ML-r²SCAN predicts that monoclinic Y6K6Se5S10 (C2/m, No. 12) has a Fröhlich coupling constant α for electrons of 2.38.

ML-r2SCAN+rVV10 and r2SCAN predicts that trigonal GeMo2O8 (P-3m1, No. 164) has a Fröhlich coupling constant α for electrons of 2.96.

ML-r²SCAN predicts that trigonal Fr3Be12Si2Pb3I3O34 (P312, No. 149) has a Fröhlich coupling constant α for electrons of 2.98.

ML-r²SCAN gives monoclinic W2AlLuO8 (P2/c, No. 13) a Fröhlich coupling constant α for electrons of 3.51.

ML-r²SCAN predicts that rhombohedral AlBiF6 (R-3, No. 148) has a Fröhlich coupling constant α for electrons of 5.3.

ML-r2SCAN+rVV10 and r2SCAN gives monoclinic Ac2Se3 (C2/m, No. 12) a Fröhlich coupling constant α for electrons of 1.98.

ML-r²SCAN predicts that monoclinic CsKNiS4N4 (C2/c, No. 15) has a Fröhlich coupling constant α for electrons of 6.8.

ML-r²SCAN predicts that tetragonal AlInTeO6 (P4_2nm, No. 102) has a Fröhlich coupling constant α for electrons of 1.24.

ML-r²SCAN gives orthorhombic Zn3P14W2O42 (Pbcn, No. 60) a Fröhlich coupling constant α for electrons of 9.3.

ML-r²SCAN gives orthorhombic SrB4O7 (strontium tetraborate) (Pnma, No. 62) a Fröhlich coupling constant α for electrons of 4.0.

ML-r²SCAN predicts that Sc4Cu4O4Se3S (P4mm) has a Fröhlich coupling constant α for electrons of 1.69.

ML-r2SCAN+rVV10 and r2SCAN predicts that triclinic Au2AgY2O5F7 (P-1, No. 2) has a Fröhlich coupling constant α for electrons of 4.9.

ML-r²SCAN predicts that orthorhombic MnMgGeTe3 (Pmn2_1, No. 31) has a Fröhlich coupling constant α for electrons of 0.77.

ML-r²SCAN gives orthorhombic Nd3O4Cl (Cmcm, No. 63) a Fröhlich coupling constant α for electrons of 2.59.

ML-r²SCAN gives rhombohedral ZnGeS3O12 (R3c, No. 161) a Fröhlich coupling constant α for electrons of 2.41.

ML-r²SCAN gives monoclinic PaTlO3 (P2_1/c, No. 14) a Fröhlich coupling constant α for electrons of 6.9.

ML-r2SCAN+rVV10 and r2SCAN predicts that Ca2GeS4 (P21) has a Fröhlich coupling constant α for electrons of 2.49.

ML-r²SCAN gives tetragonal Al4GeO8 (P4_222, No. 93) a Fröhlich coupling constant α for electrons of 1.62.

ML-r2SCAN+rVV10 and r2SCAN gives monoclinic SmS2 (samarium disulfide) (C2/m, No. 12) a Fröhlich coupling constant α for electrons of 1.22.

ML-r²SCAN gives Dy(SeO4)F (C2/c) a Fröhlich coupling constant α for electrons of 3.10.

ML-r²SCAN gives Ag2MnGeS4 (I-42m) a Fröhlich coupling constant α for electrons of 0.46.

ML-r²SCAN predicts that rhombohedral SnBa4O6 (R-3c, No. 167) has a Fröhlich coupling constant α for electrons of 2.42.

ML-r2SCAN+rVV10 and r2SCAN predicts that monoclinic SnSc8Si7O28 (Cm, No. 8) has a Fröhlich coupling constant α for electrons of 6.0.

ML-r2SCAN+rVV10 and r2SCAN predicts that monoclinic InMoCuTe3 (Cm, No. 8) has a Fröhlich coupling constant α for electrons of 0.298.